orthorhombic NaLi3Be4P4 (space group No. 62), temperature: 300 by ML-r2SCAN+rVV10 → mean lattice thermal conductivity with one isotope of each element at 300 K by the Boltzmann equation in r2SCAN 5 W/(m K)
tetragonal Ba2Mg2Si (space group No. 139) by ML-r2SCAN → predicted band gap 0.0 eV
BaTi0.5Ge0.5O3/Ba0.5Ca0.5Hf0.5Ti0.5O3 on PbTiO3(001) by an ML model of a dielectric-dependent hybrid + spin-orbit coupling (remark: this method failed a lab check) → hole barrier from the first layer into the second 0.3 eV
orthorhombic Nd2Ni6CdGa8Si (space group No. 65) by ML-r2SCAN (remark: 4f levels left out) → predicted band gap 0.0 eV